Surrogate-model predictions

monoclinic HfO2, In at a site normally held by Hf next to substitutional Si on the O site by surrogate HSE06 => reaction energy gain for In_Hf(-1) + Si_O(0) → In_Hf–Si_O(-1) 0.64 eV